Rough figures, taken from calculations and perturbed at random

[approximate HSE06] wurtzite GaN, antimony diffusing interstitially, q = +3 (remark: In r2SCAN another form that isn't compact lies up to 0.1 eV below the one that the barrier counts from): energy barrier for migration within the (0 0 1) plane = 1.82 eV
[approximate HSE06] α-Al2O3 (R-3c), Mg on Al's site next to Zn on Al's site: Eb (positive if bound) for p-type limit, EF = Ev = 0.25 eV